Estimates from a network trained on simulations for materials that may not exist.

Compound, Symmetry, Functional, Reflectance at 633 nm [%]
La3TiIr2, Fd-3m, ML-DFT (r2SCAN), 54
Ba5V4Sn5O3, #70, ML-r2SCAN+rVV10, 40
Rh3PtP2, #26, ML-DFT (r2SCAN), 53
VHfNb2N4, #10, ML-DFT (r2SCAN), 71
YMg11Ni, #71, ML-DFT (r2SCAN), 72
Ta2HfRh, #40, ML-DFT (r2SCAN), 65
YSc3O, #14, ML-DFT (r2SCAN), 50
Zr4RuZn, C2/c, ML-DFT (r2SCAN), 58
Zr8Ge, #139, ML-DFT (r2SCAN), 60
YbIr3Hf2, #191, ML-DFT (r2SCAN), 53
Ge5In, #155, ML-DFT (r2SCAN), 49
SrAgPb, P-6m2, ML-DFT (r2SCAN), 54
Si5Te4, #87, ML-DFT (r2SCAN), 44
Pd7AuSe2, #139, ML-DFT (r2SCAN), 57
MgCoNi2C, #123, ML-DFT (r2SCAN), 51
Ta10Ti6Al5V12Mo3, Pmm2, ML-DFT (r2SCAN), 57
Sc3GaB5, #71, ML-DFT (r2SCAN), 44
Pd3Cu2, #166, ML-DFT (r2SCAN), 67
Th3Si5, Cmcm, ML-DFT (r2SCAN), 56
Ca2Si2W4C, #156, ML-DFT (r2SCAN), 49
Ba8Ac5CuAu4, C2/m, ML-DFT (r2SCAN), 60
MgPd8Al2, #71, ML-DFT (r2SCAN), 62
CaMn5Al2, #55, ML-DFT (r2SCAN), 55
Sc2CuGe, #11, ML-DFT (r2SCAN), 50